Machine-learning estimates, not calculations

Formula, Functional, Remark, Work of separation [J/m^2]
R-3m B13C2(0001) on Pm-3m NdCd(111), ML-r²SCAN+rVV10, -, 4.09
In(101) coating on SrF₂(111), ML-r²SCAN+rVV10, this method failed a lab check: a work of adhesion's change between two substrates, 0.27
Cu₃Au(111) coating on Ti-terminated CaTiO₃(010), ML-r²SCAN+rVV10, this method failed a lab check: a work of adhesion's change between two substrates, 0.99
P63/mmc TiSe(10-10) on R-3m NaTmS2(0001), ML-r²SCAN+rVV10, this method failed a lab check: work of separation, 0.24
face-centered cubic Rh(100) covered by cubic HfW₂(100), ML-r²SCAN+rVV10, -, 6.12
cubic Ge(111) covered by trigonal SrZn₂As₂(0001), ML-r²SCAN+rVV10, -, 1.43
P63/mmc Ti2GaC(0001) on P-31c Ti3O(0001), ML-r²SCAN+rVV10, -, 4.49
hexagonal PbI₂(0001) [4H polytype] covered by olivine-type BeAl₂O₄(100), ML-r²SCAN+rVV10, -, 0.36
rhombohedral HgIn(101̄4) covered by AlB2-type YbSi₂(101̄1), ML-r²SCAN+rVV10, -, 1.13
tetragonal BaS₃(100) covered by tetragonal HfH₂(101), ML-r²SCAN+rVV10, this method failed a lab check: work of separation, 1.99
columbite-type MgNb₂O₆(010) covered by β-Co(110), ML-r²SCAN+rVV10, this method failed a lab check: work of separation, 1.58
Ti(0001) coating on ZnTiO₃(101̄4), ML-r²SCAN+rVV10, this method failed a lab check: a work of adhesion's change between two substrates, 3.53
cubic SrSe(100) covered by cubic CsHgF₃(100), ML-r²SCAN+rVV10, -, 1.41
cubic TiC(100) covered by tetragonal Ti₂N(210), ML-r²SCAN+rVV10, -, 3.52
tetragonal Cu₂ZnGeSe₄(001) covered by cubic Ir(100), ML-r²SCAN+rVV10, this method failed a lab check: work of separation, 2.15
TiO₂(100) [P4₂/mnm] covered by cubic BaNbO₃(100), ML-r²SCAN+rVV10, this method failed a lab check: work of separation, 1.59
tetragonal NiF₂(101) covered by Cu3Au-type HfIr₃(111), ML-r²SCAN+rVV10, this method failed a lab check: work of separation, 1.67
β-Co(110) covered by hexagonal ZrB₂(101̄1), ML-r²SCAN+rVV10, -, 3.53
orthorhombic P(010) covered by tetragonal Nb₄N₅(100), ML-r²SCAN+rVV10, this method failed a lab check: work of separation, 1.05
orthorhombic BaZnF₄(110) covered by cubic LuMg(100), ML-r²SCAN+rVV10, this method failed a lab check: work of separation, 2.7
I-42d AgGaTe2(110) on Pnma PbCl2(101), ML-r²SCAN+rVV10, -, 0.44
La(111) coating on zinc blende-type SiC(110), ML-r²SCAN+rVV10, this method failed its lab check, 2.95
tetragonal TiAl(101) covered by tetragonal VNi₃(112), ML-r²SCAN+rVV10, -, 4.57
I4/mmm TaNi2(110) on Fm-3m VH2(111), ML-r²SCAN+rVV10, -, 3.4